Estimated by a model fitted to DFT

I4/m Nb5Te4(110) deposited on P-3m1 SrMg2Bi2(10-11) | ML-r²SCAN+rVV10 (remark: this method failed a lab check: work of separation) | work of separation 0.4 J/m²
Im-3m W(110) deposited on Cmcm Pd3S(001) | ML-r²SCAN+rVV10 | work of separation 3.57 J/m²
Pm-3m NdCd(110) on Fm-3m Co2FeAl(110) | ML-r²SCAN+rVV10 | work of separation 3.13 J/m²
Fd-3m C(100) deposited on Fm-3m SrSe(100) | ML-r²SCAN+rVV10 | work of separation 0.94 J/m²
Im-3m Ir3Ge7(100) on R-3m Ca2PI(10-14) | ML-r²SCAN+rVV10 (remark: this method failed a lab check: work of separation) | work of separation 1.16 J/m²
Fm-3m LuS(100) on Fm-3m ScSb(100) | ML-r²SCAN+rVV10 | work of separation 0.94 J/m²
Pm-3m LuPd(110) deposited on P41212 Ti5Si4(101) | ML-r²SCAN+rVV10 | work of separation 2.93 J/m²
I4/m Hf5Te4(100) deposited on F-43m InP(110) | ML-r²SCAN+rVV10 (remark: this method failed a lab check: work of separation) | work of separation 0.53 J/m²
Pm-3m MgAu(110) deposited on F-43m InSb(110) | ML-r²SCAN+rVV10 (remark: this method failed a lab check: work of separation) | work of separation 1.11 J/m²
P-62m Pt2Ge(10-11) deposited on C2/m NbAs2(20-1) | ML-r²SCAN+rVV10 | work of separation 2.31 J/m²
Pnma Ni2Si(100) deposited on P21/c TaON(100) | ML-r²SCAN+rVV10 (remark: this method failed a lab check: work of separation) | work of separation 1.44 J/m²
Cmcm TiSi2(021) on Fm-3m Ir(111) | ML-r²SCAN+rVV10 | work of separation 4.63 J/m²
Cmcm HfSi2(010) deposited on Pm-3m Ti3AlC(100) | ML-r²SCAN+rVV10 | work of separation 3.67 J/m²
YOF(0001) with a Cu(111) overlayer | ML-r²SCAN+rVV10 (remark: this method failed a lab check: a work of adhesion's change between two substrates) | work of separation 0.45 J/m²
Pnma ZrGe(110) deposited on Pnma LaCrO3(100) | ML-r²SCAN+rVV10 (remark: this method failed a lab check: work of separation) | work of separation 2.36 J/m²
Pm-3m YAg(111) deposited on P-31m SrSb2O6(11-20) | ML-r²SCAN+rVV10 (remark: this method failed a lab check: work of separation) | work of separation 4.06 J/m²
P-3m1 Ta2C(10-10) deposited on Im-3m Cs(110) | ML-r²SCAN+rVV10 | work of separation 1.43 J/m²
V-terminated V3Si(111) with a Ce(111) overlayer | ML-r²SCAN+rVV10 (remark: this method has passed no lab check, and failed one on pairs that react) | work of separation 3.19 J/m²
Pm-3m YPt3(100) deposited on P63/mmc Ti2AlN(0001) | ML-r²SCAN+rVV10 | work of separation 5.77 J/m²
Pmmn Cu3Al(100) deposited on P-6m2 MoP(10-11) | ML-r²SCAN+rVV10 | work of separation 3.21 J/m²
P63/mmc Zr(10-10) deposited on P63mc AlN(0001)B | ML-r²SCAN+rVV10 (remark: this method failed a lab check: work of separation) | work of separation 3.77 J/m²
P-3m1 Ta2C(01-11) deposited on Pmmn CrSBr(001) | ML-r²SCAN+rVV10 (remark: this method failed a lab check: work of separation) | work of separation 0.54 J/m²
I-42m Ag2BaGeS4(001) deposited on Fd-3m Lu2Ti2O7(100) | ML-r²SCAN+rVV10 | work of separation 1.18 J/m²
Pm-3n V3Ge(111) on Cccm SrGa2Te4(010) | ML-r²SCAN+rVV10 (remark: this method failed a lab check: work of separation) | work of separation 1.34 J/m²
I4/mmm NbGa3(112) on C2/m Hf2Te(001) | ML-r²SCAN+rVV10 | work of separation 1.7 J/m²
P6/mmm YCu5(10-10) deposited on P4/mmm Ca3BN3(110) | ML-r²SCAN+rVV10 (remark: this method failed a lab check: work of separation) | work of separation 1.79 J/m²
AgMg(110) on Si2N2O(110) (sinoite structure) | ML-r²SCAN+rVV10 (remark: this method failed its lab check) | work of separation 1.9 J/m²
P63/mmc Cd(0001) on I41/amd ScPO4(100) | ML-r²SCAN+rVV10 (remark: this method failed a lab check: work of separation) | work of separation 0.47 J/m²
Fm-3m Cu(111) deposited on F-43m AlSb(111)A | ML-r²SCAN+rVV10 (remark: this method failed a lab check: work of separation) | work of separation 1.8 J/m²
Cmce P(010) deposited on Pm-3m Na3OCl(110) | ML-r²SCAN+rVV10 | work of separation 0.44 J/m²
P21/c HfO2(10-1) deposited on P-3m1 CaCd2P2(10-11) | ML-r²SCAN+rVV10 | work of separation 0.98 J/m²
P6422 TaSi2(0001) deposited on P63/mmc Ti3SiC2(0001) | ML-r²SCAN+rVV10 | work of separation 4.81 J/m²